Machine-learning estimates, not calculations

| crystal | space group | system | method | remark | result |
|---|---|---|---|---|---|
| ferroelectric orthorhombic hafnium(IV) oxide | - | pair made of interstitial O and Y on the Hf site | ML-estimated HSE | - | binding energy ((Y_Hf–O_i)³⁻ from Y_Hf⁻ + O_i²⁻, energy released on pairing) 0.12 eV |
| Si (elemental silicon) | - | pair made of an interstitial Li atom and a P substitutional | ML-estimated HSE | shallow levels aren't counted | charge-state transition level (2+/0) referenced to the VBM 0.87 eV |
| GaN (gallium mononitride) | - | pair made of an interstitial O atom and La on the Ga site | ML-HSE | shallow levels aren't counted | charge-state transition level (0/2-) referenced to the VBM 2.45 eV |
| wurtzite AlN | P63mc | vacancy of Al next to interstitial Na | surrogate HSE | shallow levels aren't counted | charge-state transition level (0/-) referenced to the VBM 1.68 eV |
| InGaZnO4 | P2/m | I on O's site next to Ti on In's site, an ordered alloy | ML-HSE | - | binding energy ((I_O–Ti_In)²⁺ from I_O⁺ + Ti_In⁺, energy released on pairing) -0.21 eV |
| monoclinic gallium sesquioxide | - | pair made of In on the Ga site and Cu on the Ga site | surrogate HSE | shallow levels aren't counted | charge-state transition level (-/2-) referenced to the VBM 2.85 eV |
| wurtzite ZnO | P63mc | La on Zn's site next to Sn on Zn's site | ML-estimated HSE | shallow levels aren't counted | charge-state transition level (3+/2+) under the CBM 0.55 eV |
| rutile tin(IV) oxide | - | pair made of an interstitial H atom and C on the O site | ML-estimated HSE | shallow levels aren't counted | charge-state transition level (5+/3+) referenced to the VBM 0.97 eV |
| ZrSiO4 (zirconium(IV) silicate) | No. 141 | interstitial vanadium diffusion, zircon-type, +2 charge state | surrogate r²SCAN | - | migration barrier 0.88 eV |
| 2H-moly disulfide | No. 194 | pair made of Sn on the Mo site and Se on the S site | surrogate HSE | - | binding energy ((Se_S–Sn_Mo)²⁻ from Se_S⁰ + Sn_Mo²⁻, energy released on pairing) -0.05 eV |
| TiO2 (titanium(IV) oxide) | No. 136 | diffusion of O-site Cl via O vacancies, rutile, +1 charge state | ML-estimated r²SCAN | - | migration barrier 2.44 eV |
| SiC (carborundum) | No. 216 | diffusion of Si-site Mo via Si vacancies, 3C, +3 charge state | ML-estimated HSE | - | migration barrier 5.98 eV |
| rhombohedral lanthanum aluminium oxide | No. 167 | pair made of an interstitial Mn atom and Mo on the Al site | ML-predicted HSE | shallow levels aren't counted | charge-state transition level (6+/5+) referenced to the VBM 1.29 eV |
| monoclinic zirconium(IV) oxide | No. 14 | pair made of an interstitial H atom and Cd on the Zr site | ML-estimated HSE | shallow levels aren't counted | charge-state transition level (+/0) under the CBM 4.28 eV |
| Al2O3 | C2/m | W migration by the vacancy mechanism, θ-phase, on Al's site, paired with a vacancy of Al, charge 0 | surrogate r²SCAN | - | migration barrier 3.29 eV |
| Y2O3 | Ia-3 | Bi migration by the interstitial mechanism, bixbyite, charge +5 | surrogate r²SCAN | - | migration barrier 2.05 eV |